Machine-learning estimates, not calculations

| Crystal | Functional | Remark | Interface separation energy [J m-2] |
|---|---|---|---|
| Fe3Al2Si3(001) (P-1) on a La2O2Te(101) (I4/mmm) substrate | surrogate r2SCAN+rVV10 | - | 1.39 |
| P4/nmm LaOF(001) on Fm-3m GeTe(110) | surrogate r2SCAN+rVV10 | - | 0.45 |
| Pt2Si3(0001) (P63/mmc) on a K2PdCl6(111) (Fm-3m) substrate | surrogate r2SCAN+rVV10 | this method failed a lab check: work of separation | 1.21 |
| Cu(100) (Fm-3m) on a ZnGeAs2(100) (I-42d) substrate | surrogate r2SCAN+rVV10 | this method failed a lab check: work of separation | 1.91 |